Surrogate-model predictions

Formula  Functional  Work of separation W<sub>sep</sub> [J/m²]
film of hexagonal Pt<sub>2</sub>Si<sub>3</sub>(10-10) on body-centered cubic Ta(100)  estimated r2SCAN+rVV10  4.2